Estimated by a model fitted to DFT

Compound, Method, Remark, Work of separation [J/m²]
Pm-3m TmTl(110) on Fd-3m Si(100), estimated r2SCAN+rVV10, this method failed a lab check: work of separation, 2.1
film of Sn (100) on Ti2AlN (0001), estimated r2SCAN+rVV10, -, 3.4
film of Ti6Ge5 (110) on CuBSe2 (103), estimated r2SCAN+rVV10, this method failed a lab check: work of separation, 2.1
I4/mcm Zr2Si(211) on P6/mmm ThNi2(0001), estimated r2SCAN+rVV10, -, 4.2
film of Ti8Se3 (001) on RbDyO2 (10-14), estimated r2SCAN+rVV10, this method failed a lab check: work of separation, 1.4
film of In (101) on CrB (021), estimated r2SCAN+rVV10, -, 3.1
film of InTe (100) on PaAs2 (001), estimated r2SCAN+rVV10, -, 0.7
film of TiN (100) on PbSe (110), estimated r2SCAN+rVV10, this method failed a lab check: work of separation, 0.9
P42/mnm MoO2(001) on P-3m1 Co2AlSi2(11-20), estimated r2SCAN+rVV10, -, 2
film of Hf (10-11) on Hf5Si3 (10-10), estimated r2SCAN+rVV10, -, 3.9
film of Tl (0001) on Mo2C (010), estimated r2SCAN+rVV10, -, 2.1
film of TmTl (100) on fcc Co (111), estimated r2SCAN+rVV10, -, 3.4